{"formula": "MgMnCl₆", "sg": "R-3m", "xc": "ML-r²SCAN+U+rVV10 shifted to the HSE06 gap", "optical absorption coefficient for vertical transitions at a wavelength of 589 nm [per μm]": 0.3}
{"formula": "LiAgCl2", "sg": "R-3m", "xc": "ML-r²SCAN shifted to the HSE06 gap", "optical absorption coefficient for vertical transitions at a wavelength of 589 nm [per μm]": 0.0}
{"formula": "GdRuO₄", "sg": "C2/c", "xc": "ML-r²SCAN shifted to the HSE06 gap", "optical absorption coefficient for vertical transitions at a wavelength of 589 nm [per μm]": 0.1}
{"formula": "CaTeF6", "sg": "Fm-3m", "xc": "ML-r²SCAN shifted to the HSE06 gap", "optical absorption coefficient for vertical transitions at a wavelength of 589 nm [per μm]": 0.0}
{"formula": "NaMnVPO₆", "sg": "P-1", "xc": "ML-r²SCAN+U shifted to the HSE06 gap", "optical absorption coefficient for vertical transitions at a wavelength of 589 nm [per μm]": 0.0}
{"formula": "CuMnF₆", "sg": "R-3m", "xc": "ML-r²SCAN+U+rVV10 shifted to the HSE06 gap", "optical absorption coefficient for vertical transitions at a wavelength of 589 nm [per μm]": 0.0}
{"formula": "TlLiCeSe₃", "sg": "P2₁/m", "xc": "ML-r²SCAN+rVV10 shifted to the HSE06 gap", "optical absorption coefficient for vertical transitions at a wavelength of 589 nm [per μm]": 14.2}
{"formula": "K2Sn(AlO3)2", "sg": "R-3m", "xc": "ML-r²SCAN shifted to the HSE06 gap", "optical absorption coefficient for vertical transitions at a wavelength of 589 nm [per μm]": 0.0}
{"formula": "CaGa₂GeN₄", "sg": "I-42m", "xc": "ML-r²SCAN shifted to the HSE06 gap", "optical absorption coefficient for vertical transitions at a wavelength of 589 nm [per μm]": 0.0}
{"formula": "KLi₂HfBr₄Cl₂", "sg": "P-1", "xc": "ML-r²SCAN+U+rVV10 shifted to the HSE06 gap", "optical absorption coefficient for vertical transitions at a wavelength of 589 nm [per μm]": 0.2}
{"formula": "Pb₃Te₂Cl₂", "sg": "C2/m", "xc": "ML-r²SCAN+rVV10 shifted to the HSE06 gap", "optical absorption coefficient for vertical transitions at a wavelength of 589 nm [per μm]": 7.2}
{"formula": "Si26H6F10Sb2", "sg": "Amm2", "xc": "ML-r²SCAN+rVV10 shifted to the HSE06 gap", "optical absorption coefficient for vertical transitions at a wavelength of 589 nm [per μm]": 0.4}
{"formula": "Se₁₀H₁₁BrO₃", "sg": "I4/m", "xc": "ML-r²SCAN+rVV10 shifted to the HSE06 gap", "optical absorption coefficient for vertical transitions at a wavelength of 589 nm [per μm]": 0.0}
{"formula": "C₁₂H₂₂Br₂CoSr₂O₁₂", "sg": "P-1", "xc": "ML-r²SCAN+U+rVV10 shifted to the HSE06 gap", "optical absorption coefficient for vertical transitions at a wavelength of 589 nm [per μm]": 0.0}
{"formula": "MoN₂", "sg": "P-6m2", "xc": "ML-r²SCAN shifted to the HSE06 gap", "optical absorption coefficient for vertical transitions at a wavelength of 589 nm [per μm]": 4.9}
{"formula": "BaSrBeSb₂", "sg": "Cmc2₁", "xc": "ML-r²SCAN+rVV10 shifted to the HSE06 gap", "optical absorption coefficient for vertical transitions at a wavelength of 589 nm [per μm]": 12.6}
{"formula": "Zn2VAl2Si3O12(OH)", "sg": "P21/m", "xc": "ML-r²SCAN+U shifted to the HSE06 gap", "optical absorption coefficient for vertical transitions at a wavelength of 589 nm [per μm]": 0.0}
{"formula": "Cs₂AgAsCl₆", "sg": "Fm-3m", "xc": "ML-r²SCAN+rVV10 shifted to the HSE06 gap", "optical absorption coefficient for vertical transitions at a wavelength of 589 nm [per μm]": 0.0}
{"formula": "PdSiGeO₆", "sg": "P4₂nm", "xc": "ML-r²SCAN shifted to the HSE06 gap", "optical absorption coefficient for vertical transitions at a wavelength of 589 nm [per μm]": 0.0}
{"formula": "Fr₂Am₂HfIn₂Sn₂O₁₃", "sg": "P2₁/c", "xc": "ML-r²SCAN shifted to the HSE06 gap", "optical absorption coefficient for vertical transitions at a wavelength of 589 nm [per μm]": 0.0}
{"formula": "Na21Li3W8N24", "sg": "Pnnm", "xc": "ML-r²SCAN shifted to the HSE06 gap", "optical absorption coefficient for vertical transitions at a wavelength of 589 nm [per μm]": 0.0}
{"formula": "BaSrYSbO₆", "sg": "P-1", "xc": "ML-r²SCAN shifted to the HSE06 gap", "optical absorption coefficient for vertical transitions at a wavelength of 589 nm [per μm]": 0.0}
{"formula": "BaZnTi2N4", "sg": "P3121", "xc": "ML-r²SCAN shifted to the HSE06 gap", "optical absorption coefficient for vertical transitions at a wavelength of 589 nm [per μm]": 0.0}
{"formula": "CdNiPt₃O₈", "sg": "R-3m", "xc": "ML-r²SCAN+U shifted to the HSE06 gap", "optical absorption coefficient for vertical transitions at a wavelength of 589 nm [per μm]": 0.0}
{"formula": "AgLiAl₂Te₄", "sg": "I-4", "xc": "ML-r²SCAN+rVV10 shifted to the HSE06 gap", "optical absorption coefficient for vertical transitions at a wavelength of 589 nm [per μm]": 0.0}
{"formula": "KCrW₂O₈", "sg": "Pnma", "xc": "ML-r²SCAN+U shifted to the HSE06 gap", "optical absorption coefficient for vertical transitions at a wavelength of 589 nm [per μm]": 0.0}
{"formula": "Li2AgScCl6", "sg": "Pca21", "xc": "ML-r²SCAN+rVV10 shifted to the HSE06 gap", "optical absorption coefficient for vertical transitions at a wavelength of 589 nm [per μm]": 0.0}
{"formula": "Tl₂CrAsO₄", "sg": "P-1", "xc": "ML-r²SCAN shifted to the HSE06 gap", "optical absorption coefficient for vertical transitions at a wavelength of 589 nm [per μm]": 0.0}
{"formula": "Tl₆AtIO₂", "sg": "P6₃/mmc", "xc": "ML-r²SCAN+rVV10 shifted to the HSE06 gap", "optical absorption coefficient for vertical transitions at a wavelength of 589 nm [per μm]": 5.3}
{"formula": "CsInTe2", "sg": "I4/mcm", "xc": "ML-r²SCAN+rVV10 shifted to the HSE06 gap", "optical absorption coefficient for vertical transitions at a wavelength of 589 nm [per μm]": 0.0}
{"formula": "Ni₃CaMn₂Ti₂O₁₂", "sg": "Cmm2", "xc": "ML-r²SCAN+U shifted to the HSE06 gap", "optical absorption coefficient for vertical transitions at a wavelength of 589 nm [per μm]": 0.0}
{"formula": "KTl2Zn2F7", "sg": "I4/mmm", "xc": "ML-r²SCAN shifted to the HSE06 gap", "optical absorption coefficient for vertical transitions at a wavelength of 589 nm [per μm]": 0.0}